Surrogate-model predictions

Q: What does ML-estimated r²SCAN+rVV10 give for cubic PbTiO₃(100)/rhombohedral RbLaS₂(101̄4)?
A: The work of separation is 0.82 J m-2.

Task: estimate the ML-estimated r²SCAN+rVV10 result for cubic Ca(111)/hexagonal Si₃N₄(0001) (remark: this method failed a lab check: work of separation).
Answer: work of separation 3.2 J m-2

Q: What does ML-estimated r²SCAN+rVV10 give for hexagonal Re(101̄0)/tetragonal ZrAl₃(001)?
A: The work of separation is 4.57 J m-2.

Task: estimate the ML-estimated r²SCAN+rVV10 result for Pnma Pt2Ge3(100) on Pm-3m ThTe(110).
Answer: work of separation 2.32 J m-2